Machine-learning estimates, not calculations

- hexagonal La2O3, interstitial C beside a vacant La site: ML-estimated HSE06 (remark: shallow levels aren't counted) thermodynamic charge transition level (+1/-1) from the valence band 3.48 eV